Compound	Space group	Method	Incompressibility [GPa]
Mg4HAu2Zn	R-3m	ML-DFT (r2SCAN)	73